Machine-learning estimates for real and hypothetical materials

Calculations on CsFr3O8Te2 in P-3m1 with ML-r²SCAN shifted to the HSE06 gap yield a birefringence at long wavelengths of 0.03. Calculations on CrO6TaTi in P-31c with ML-r²SCAN+U shifted to the HSE06 gap yield a birefringence at long wavelengths of 0.10. With ML-r²SCAN+rVV10 shifted to the HSE06 gap, we obtain for K2Sb2SrYb in P-4m2 a birefringence at long wavelengths of 0.05. Calculations on Rb6ZnCoCu6O9 in Fddd with ML-r²SCAN+U shifted to the HSE06 gap yield a birefringence at long wavelengths of 0.11. Calculations on Br8CsInK4 in Cc with ML-r²SCAN+rVV10 shifted to the HSE06 gap yield a birefringence at long wavelengths of 0.008. With ML-r²SCAN shifted to the HSE06 gap, we obtain for F21Ge4H3K2 in P-1 a birefringence at long wavelengths of 0.011. With ML-r²SCAN shifted to the HSE06 gap, we obtain for PuH2CAs2O6 in C2/m a birefringence at long wavelengths of 0.13. Calculations on Lu2PuO6 in Immm with ML-r²SCAN shifted to the HSE06 gap yield a birefringence at long wavelengths of 0.3. Calculations on O4SeSr in Cmce with ML-r²SCAN shifted to the HSE06 gap yield a birefringence at long wavelengths of 0.05. Calculations on C6H17Cl3GeO2P2 in P-1 with ML-r²SCAN+rVV10 shifted to the HSE06 gap yield a birefringence at long wavelengths of 0.05. With ML-r²SCAN shifted to the HSE06 gap, we obtain for Ca4Hf3O12Sn in P-1 a birefringence at long wavelengths of 0.016. Calculations on Br2CuF2K2 in Cmce with ML-r²SCAN shifted to the HSE06 gap yield a birefringence at long wavelengths of 0.14. With ML-r²SCAN+rVV10 shifted to the HSE06 gap, we obtain for CdCl4H8N2Pb10 in P21/c a birefringence at long wavelengths of 0.09. With ML-r²SCAN+rVV10 shifted to the HSE06 gap, we obtain for Mn3(IrO3)2Cl2 in C2/m a birefringence at long wavelengths of 0.12. With ML-r²SCAN shifted to the HSE06 gap, we obtain for Ag2O6STi in R3 a birefringence at long wavelengths of 0.06. With ML-r²SCAN+rVV10 shifted to the HSE06 gap, we obtain for C11H11F3N2O4S in P-1 a birefringence at long wavelengths of 0.3. Calculations on Au2BeS4Si in I-42m with ML-r²SCAN shifted to the HSE06 gap yield a birefringence at long wavelengths of 0.16. Calculations on B28H20N2O4 in P-1 with ML-r²SCAN+rVV10 shifted to the HSE06 gap yield a birefringence at long wavelengths of 0.13. Calculations on Cl8I6Na6Pb3Sr in R-3c with ML-r²SCAN+rVV10 shifted to the HSE06 gap yield a birefringence at long wavelengths of 0.05. With ML-r²SCAN+U shifted to the HSE06 gap, we obtain for Cu2Ni3O24P6Sb in R3 a birefringence at long wavelengths of 0.4. Calculations on BaCCl2N2Ra in Cm with ML-r²SCAN shifted to the HSE06 gap yield a birefringence at long wavelengths of 0.19. With ML-r²SCAN shifted to the HSE06 gap, we obtain for GaN3Sr3 in Pnma a birefringence at long wavelengths of 0.09. With ML-r²SCAN+rVV10 shifted to the HSE06 gap, we obtain for AgC3N2H6S in P-1 a birefringence at long wavelengths of 0.24. Calculations on Cl9P4 in R-3c with ML-r²SCAN+rVV10 shifted to the HSE06 gap yield a birefringence at long wavelengths of 0.07.